{"compound": "amorphous (Sc2O3)0.306(SiO2)0.507(Y2O3)0.187", "method": "ML-DFT-r2SCAN", "remark": "a learned potential made the glass", "ΔE_form [eV atom⁻¹]": -3.45}
{"compound": "amorphous Al7Ge3As6Te84 (at.%)", "method": "ML-r2SCAN+D3", "remark": "a learned potential made the glass", "ΔE_form [eV atom⁻¹]": 0.04}